Learned estimates of DFT results for possibly hypothetical materials (not calculations)

Q: What does ML-r2SCAN+U give for FrScMn6NbO12 in Cmce?
A: The hole mass (along c) is 6.3 m_e.

Q: What does ML-r2SCAN+rVV10 give for Sn3Mn3Na6Te8O4 in P21/c, No. 14?
A: The hole mass (along c) is 2.92 m_e.

Q: What does ML-r2SCAN+U give for Mn2Ge3SeO12 in P21/c, No. 14?
A: The hole mass (along c) is 3.4 m_e.

Task: estimate the ML-r2SCAN+rVV10 result for BeLi2I4 in I-42m, No. 121.
Answer: hole mass (along c) 2.10 m_e

Q: What does ML-r2SCAN meta-GGA give for GdSb2O4F in Cmc21?
A: The hole mass (along c) is 1.79 m_e.

Task: estimate the ML-r2SCAN meta-GGA result for CaY2F8 in P4/mmm.
Answer: hole mass (along c) 4.4 m_e

Task: estimate the ML-r2SCAN meta-GGA result for AlIrO4 in Cmmm, No. 65.
Answer: hole mass (along c) 1.35 m_e

Q: What does ML-r2SCAN+rVV10 give for HgK2GeSe4 in I-42m, No. 121?
A: The hole mass (along c) is 1.32 m_e.

Q: What does ML-r2SCAN+rVV10 give for KBa2CuAs2 in I-4?
A: The hole mass (along c) is 1.38 m_e.

Q: What does ML-r2SCAN meta-GGA give for Rb2Mg(SeO3)2 in P-1?
A: The hole mass (along c) is 4.9 m_e.

Q: What does ML-r2SCAN meta-GGA give for ScRaAsO5 in P3121, No. 152?
A: The hole mass (along c) is 1.59 m_e.

Task: estimate the ML-r2SCAN+rVV10 result for AtOsBr6 in R-3m.
Answer: hole mass (along c) 3.3 m_e

Q: What does ML-r2SCAN meta-GGA give for InMnLa3S7 in P63, No. 173?
A: The hole mass (along c) is 2.93 m_e.

Q: What does ML-r2SCAN meta-GGA give for TaLa3O4Se2F2 in Pnma, No. 62?
A: The hole mass (along c) is 3.8 m_e.

Q: What does ML-r2SCAN+rVV10 give for Pb2Rb2KBr7 in Pnma, No. 62?
A: The hole mass (along c) is 1.46 m_e.

Q: What does ML-r2SCAN meta-GGA give for BiGa2O5 in Pc?
A: The hole mass (along c) is 7.0 m_e.

Q: What does ML-r2SCAN meta-GGA give for RuInI6 in R-3, No. 148?
A: The hole mass (along c) is 3.5 m_e.

Q: What does ML-r2SCAN meta-GGA give for CsBGe4N4 in Pmn21, No. 31?
A: The hole mass (along c) is 1.45 m_e.

Task: estimate the ML-r2SCAN meta-GGA result for Pb2NiAl5La3S15 in P1, No. 1.
Answer: hole mass (along c) 6.1 m_e

Q: What does ML-r2SCAN meta-GGA give for PbAlCuSe3 in Pnma?
A: The hole mass (along c) is 1.85 m_e.

Task: estimate the ML-r2SCAN+rVV10 result for SnOF2 in Pca21, No. 29.
Answer: hole mass (along c) 5.3 m_e

Task: estimate the ML-r2SCAN meta-GGA result for InAg2F5 in Immm, No. 71.
Answer: hole mass (along c) 7.3 m_e

Task: estimate the ML-r2SCAN+rVV10 result for InLa3Se6 in P4bm, No. 100.
Answer: hole mass (along c) 1.79 m_e

Task: estimate the ML-r2SCAN meta-GGA result for Rb2TiSi3O9 in R3.
Answer: hole mass (along c) 5.1 m_e

Q: What does ML-r2SCAN+U give for CuFe3UAcO10 in Cm, No. 8?
A: The hole mass (along c) is 5.0 m_e.

Q: What does ML-r2SCAN+rVV10 give for PtCs2Br2Cl4 in I4/mmm, No. 139?
A: The hole mass (along c) is 1.91 m_e.

Q: What does ML-r2SCAN+rVV10 give for Zr2TiN3Cl3 in R-3m?
A: The hole mass (along c) is 4.7 m_e.

Q: What does ML-r2SCAN+rVV10 give for Sr4SbAsO in I4mm, No. 107?
A: The hole mass (along c) is 2.30 m_e.

Q: What does ML-r2SCAN+rVV10 give for Cs2Ag2ZrPo4 in C222?
A: The hole mass (along c) is 0.65 m_e.

Task: estimate the ML-r2SCAN+rVV10 result for RuBr2Cl2 in Cmmm, No. 65.
Answer: hole mass (along c) 1.30 m_e

Q: What does ML-r2SCAN+U give for Mn2CaF6 in Pnnm, No. 58?
A: The hole mass (along c) is 8.6 m_e.

Task: estimate the ML-r2SCAN+rVV10 result for Sr3MgSi2CO9 in P-42m.
Answer: hole mass (along c) 3.9 m_e